Output of a DFT surrogate for real and hypothetical materials (not simulated directly)

We ran ML-r2SCAN with HSE06's shift on amorphous Si96Ge4 oxide (remark: a learned potential made the glass; this method failed a lab check) and found that its estimated E_Tauc is 7.11 eV.